Properties predicted by machine learning for real and hypothetical materials (not calculations)

formula; space group; functional; remark; result
melt-quenched amorphous Zr-Te-Ge-Nb-O (cation ratio Zr:Te:Ge:Nb = 36:26:26:12); -; ML-r2SCAN+rVV10; a learned potential made the glass; mean coordination of the cations 5.11
TiCo6Ge6; Immm; ML-r2SCAN; -; size of the spin polarisation at Fermi level 0.8 %